Learned estimates of DFT results for possibly hypothetical materials:

We ran ML-r²SCAN+rVV10 on amorphous 56.2In2O3-26.6SnO2-17.2WO3 (mol%) (remark: a learned potential made the glass) and found that its mass density ρ_m is 6.90 g/cm³.